Estimated by a model fitted to DFT

Formula & Functional & Remark & Ideal work of separation [J/m2] \\
\hline
R-3m Sr3V2O8(01-12) on I4/mmm Sr2TiO4(001) & ML-predicted r²SCAN+rVV10 & - & 0.8 \\
I-4 Cu2ZnSnS4(001) on Pnma TlAgTe(100) & ML-predicted r²SCAN+rVV10 & - & 1 \\
Pm-3m YMg(111) on P3221 SiO2(10-10) & ML-predicted r²SCAN+rVV10 & this method failed a lab check: work of separation & 3.3 \\
PdCoO2 (0001)/Cs2Se3 (110) junction & ML-predicted r²SCAN+rVV10 & this method failed a lab check: work of separation & 1.3 \\
R-3m RbNdSe2(10-14) on Pa-3 MgSe2(110) & ML-predicted r²SCAN+rVV10 & - & 0.5 \\
Pm-3m CuAu3(100) on I4/m Ga2Te5(101) & ML-predicted r²SCAN+rVV10 & this method failed a lab check: work of separation & 1.4 \\
F-43m BN(100) on R-3m MgCN2(01-12) & ML-predicted r²SCAN+rVV10 & - & 1.7 \\
P21/c NdS2(100) on Pbam Ca2SnO4(010) & ML-predicted r²SCAN+rVV10 & - & 1.2 \\